Surrogate-model predictions

Within ML-r2SCAN+rVV10, indium monoselenide (0001) (P6_3/mmc) on a rhombohedral RbErS2(0001) substrate is found to have a work of separation of 0.25 J/m². P6/mmm LaGa2(10-11) on Imm2 Cu2GeTe3(010) was studied in ML-r2SCAN+rVV10, where its work of separation equals 1.3 J/m².